# Predictions of a model fitted to DFT for possibly hypothetical materials

compound; space group; system; functional; migration barrier [eV]
lanthanum rhodium silicide LaRhSi3; I4mm, No. 107; Si interstitial migration, path: the easiest; ML-r2SCAN on a learned potential's paths; 0.33
Al2Si4PbW2O18; P1, No. 1; Pb interstitial migration, ion charge: 2, path: the easiest; ML-HSE06 on a learned potential's paths; 0.88
TaNb8Bi4B4W; I4/m, No. 87; Ta vacancy hopping, path: the easiest; ML-r2SCAN on a learned potential's paths; 3.73
aluminum bismuth phosphide Al27BiP26; F-43m, No. 216; Bi vacancy hopping, ion charge: 1, path: the easiest; ML-r2SCAN+rVV10 on a learned potential's paths; 2.80